Estimates for ideal, clean interfaces

When D0a TaNi3(010)/cubic Li3Sb(110) is calculated with ML-predicted r2SCAN+rVV10 (remark: this method failed a lab check: work of separation), the work of separation is 2.4 J/m².
When monoclinic ZrO2(111)/trigonal Cs2PtC2(10-10) is calculated with ML-predicted r2SCAN+rVV10, the work of separation is 0.4 J/m².
When trigonal CaCd2P2(0001)/cubic Rb2SnCl6(111) is calculated with ML-predicted r2SCAN+rVV10, the work of separation is 0.5 J/m².
We ran ML-predicted r2SCAN+rVV10 on Fm-3m Ba2MgWO6(111) on Pnma K2SO4(100) and found that its work of separation is 1 J/m².
We ran ML-predicted r2SCAN+rVV10 on fcc Cu(111)/hexagonal GaN(10-10) (remark: this method failed a lab check: work of separation) and found that its work of separation is 2 J/m².
When I4/mmm TiGa3(101) on Fm-3m Cs2PtCl6(110) is calculated with ML-predicted r2SCAN+rVV10 (remark: this method failed a lab check: work of separation), the work of separation is 1 J/m².
When hexagonal Pm(0001)/MAX-phase Zr2InN(0001) is calculated with ML-predicted r2SCAN+rVV10, the work of separation is 2.7 J/m².
When cubic ScSe(100)/tetragonal InBi(001) is calculated with ML-predicted r2SCAN+rVV10, the work of separation is 0.5 J/m².
When CoAl(110) on B2O3(01−11) (trigonal boria structure) is calculated with ML-predicted r2SCAN+rVV10 (remark: this method failed a lab check: a work of adhesion's change between two substrates), the work of separation is 0.4 J/m².
We ran ML-predicted r2SCAN+rVV10 on P6/mmm LaZn5(0001) on P212121 BeO2H2(101) (remark: this method failed a lab check: work of separation) and found that its work of separation is 0.7 J/m².
We ran ML-predicted r2SCAN+rVV10 on Ce(111)/B-ended AlB2(0001) (aluminium diboride structure) (remark: this method has passed no lab check, and failed one on pairs that react) and found that its work of separation is 4 J/m².
When P-6m2 MoP(10-10) on Im-3m Cs(110) is calculated with ML-predicted r2SCAN+rVV10, the work of separation is 1.3 J/m².
We ran ML-predicted r2SCAN+rVV10 on La(001) on WSi-ended W5Si3(110) (W5Si3 structure) (remark: this method has passed no lab check, and failed one on pairs that react) and found that its work of separation is 3 J/m².
We ran ML-predicted r2SCAN+rVV10 on tetragonal Cr5B3(001)/tetragonal NbAs(001) and found that its work of separation is 5.2 J/m².
We ran ML-predicted r2SCAN+rVV10 on tetragonal CoPt(101)/cubic SrF2(111) (remark: this method failed a lab check: work of separation) and found that its work of separation is 0.5 J/m².
When hexagonal Ru(0001)/cubic YbHg(110) is calculated with ML-predicted r2SCAN+rVV10, the work of separation is 3.1 J/m².
When cubic ZrRh3(110)/cubic BaMoO3(100) is calculated with ML-predicted r2SCAN+rVV10, the work of separation is 2.8 J/m².
We ran ML-predicted r2SCAN+rVV10 on fluorite-type NiSi2(110)/marcasite-type NiSb2(101) and found that its work of separation is 1.3 J/m².
We ran ML-predicted r2SCAN+rVV10 on I4/mmm TiAl3(001) on P-4m2 AlInP2(001) [zincblende (100)] (remark: this method failed a lab check: work of separation) and found that its work of separation is 2.2 J/m².
We ran ML-predicted r2SCAN+rVV10 on Cmcm AgCuS(010) on P4/nmm LaSF(001) and found that its work of separation is 0.7 J/m².
When L10 NbIr(101)/trigonal Ta2C(01-11) is calculated with ML-predicted r2SCAN+rVV10, the work of separation is 4.4 J/m².
We ran ML-predicted r2SCAN+rVV10 on L12 VIr3(111)/tetragonal BaTe3(100) (remark: this method failed a lab check: work of separation) and found that its work of separation is 2 J/m².
We ran ML-predicted r2SCAN+rVV10 on Mg(0001)/GeO2(101) (rutile structure) (remark: this method failed a lab check: a work of adhesion's change between two substrates) and found that its work of separation is 3.2 J/m².
We ran ML-predicted r2SCAN+rVV10 on cubic SrTl(110)/rhombohedral NaYS2(10-14) (remark: this method failed a lab check: work of separation) and found that its work of separation is 0.7 J/m².